Estimates for ideal, clean interfaces

| formula | functional | remark | work of separation [J/m²] |
|---|---|---|---|
| cubic ScPt (110) on top of cubic CaF2 (110) | ML-r2SCAN+rVV10 | this method failed a lab check: work of separation | 0.99 |
| La-terminated X1 oxyorthosilicate-structured La2SiO5 (010)–RuAl (110) interface | ML-r2SCAN+rVV10 | this method failed a lab check: a work of adhesion's change between two substrates | 1.19 |
| orthorhombic ScGe (001) on top of bcc Na (110) | ML-r2SCAN+rVV10 | - | 0.81 |
| monoclinic Pd7Se2 (100) on top of trigonal SnS2 (0001) | ML-r2SCAN+rVV10 | this method failed a lab check: work of separation | 0.88 |